Neither calculated nor measured, every value below is a machine-learned model's estimate of what the named method would find. Some random noise has been added.

Here the relaxed work of adhesion for tugarinovite-type WO2(111) covered first with H at 9.1 atoms per nm² and then with Ag(001) (remark: this method has passed no lab check, and failed one on pairs that react) is given by surrogate r2SCAN+rVV10 as 1.02 J m⁻².
According to surrogate r²SCAN, the interfacial work of separation for Sn(100)/FeB-type TiSi(210) with 5.5 Cl atoms per square nanometre between film and substrate (remark: not checked against measurements) equals 0.2 J m⁻².
With exchange and correlation described by surrogate r²SCAN, the work of separation for V(110) bonded to fluorite-type PbF2(111) with Al at 4.4 atoms per nm² in between (remark: not checked against measurements) is 1.4 J m⁻².
For a layer of Li(110) on a substrate of rock salt-type HfC(110) with H at an areal density of 6.6 nm^-2 sandwiched between them (remark: this method has passed no lab check, and failed one on pairs that react), we find the surrogate r2SCAN+rVV10 film-substrate work of separation (including relaxation, with the impurity remaining on the surface where it is more stable) to be 2.4 J m⁻².
Surrogate r²SCAN work of adhesion (energy per area to part the interface into relaxed surfaces, leaving the impurity where the energy is lower) for Sb(0001) in contact with Co2Si-type Ni2Si(100) across an interface containing H impurities at 1.1e15 cm⁻² (remark: not checked against measurements): about 0.4 J m⁻².
The short answer is that the surrogate r²SCAN impurity-modified work of separation for delafossite-type PtCoO2(01-12) coated with Ag(001), with a sheet density of 3.5e14 O atoms per cm² at the boundary (remark: not checked against measurements) is 1.4 J m⁻².
According to surrogate r²SCAN, the relaxed adhesion energy (work per area to split the interface, minimized over which surface keeps the impurity) for the In(101)/anti-CdI2-type Ta2C(0001) interface with C at 0.88 monolayer coverage (remark: not checked against measurements) equals 1.3 J m⁻².
Property: separation energy per unit area (after relaxation, impurity kept on the side that minimizes the energy); system: an interface holding 3/4 ML of B between Pd(111) and S-terminated 211 MAX-type Ti2SC(0001) (remark: not checked against measurements); surrogate r²SCAN value: 1.61 J m⁻².
Surrogate r²SCAN | the Zn(0001)-on-CrB-type TaB(111) interface carrying Mn at 13.5 atoms per nm² (remark: not checked against measurements) | separation energy per unit area (after relaxation, impurity kept on the side that minimizes the energy) | 3.5 J m⁻²
The relaxed film-substrate work of separation that surrogate r²SCAN assigns to Ru(0001) on HfO2(001) (baddeleyite type) with an amount of O equivalent to 0.23 ML where the two meet (remark: not checked against measurements) is 1.49 J m⁻².
Modelling the Fe(110)-on-MnP-type NiGe(011) interface carrying 4.7e14 N atoms per square centimetre (remark: this method has passed no lab check, and failed one on pairs that react) with surrogate r2SCAN+rVV10, one finds that the interfacial work of separation (both surfaces relaxed, impurity retained by the one that binds it more strongly) is 2.4 J m⁻².
At the surrogate r2SCAN+rVV10 level, the work of separation (relaxed separated slabs minus the joined interface, per unit area, with the impurity on its preferred side) for the Nb(110)/rock salt-type HfN(110) interface after the addition of Cl at a dose of 2.3e14 cm^-2 (remark: this method has passed no lab check, and failed one on pairs that react) is 2.18 J m⁻².
We report the surrogate r²SCAN work of separation after relaxation for Ru(0001) deposited over Cl at 11.9 atoms per nm² on TaN(10-10) (tungsten carbide type) (remark: not checked against measurements) as about 0.56 J m⁻².
The surrogate r²SCAN result for the work of separation (relaxed, with the impurity staying on whichever surface gives the lower energy) of TiAl(101) on X1 oxyorthosilicate-type La2SiO5(-101) with an amount of O equivalent to 0.90 ML where the two meet (remark: not checked against measurements) is about 0.9 J m⁻².
The predicted relaxed work of separation (impurity left on the energetically preferred surface) for Tl(0001) bonded to TaN-terminated TaN(11-21) (ε-TaN type) with an amount of S equivalent to 1/3 ML in between (remark: this method has passed no lab check, and failed one on pairs that react), using surrogate r2SCAN+rVV10, is 1.0 J m⁻².
For the Au(001)-on-β-YF3-type YF3(111) interface carrying 1.7 atoms/nm² of Cl (remark: not checked against measurements), the surrogate r²SCAN separation energy per unit area (after relaxation, impurity kept on the side that minimizes the energy) is about 0.1 J m⁻².
For the impurity-modified work of separation of an interface holding 5.8e14 F atoms per square centimetre between Ta(110) and rhombohedral trifluoride-type AlF3(10-10) (remark: this method failed a lab check: a work of adhesion's change between two substrates), surrogate r2SCAN+rVV10 yields 0.7 J m⁻².
The predicted work of separation after relaxation for Y(0001)/Mo-terminated CuAl2-type Mo2B(001) with a sheet density of 1.1e15 O atoms per cm² between film and substrate (remark: not checked against measurements), using surrogate r²SCAN, is 1.0 J m⁻².
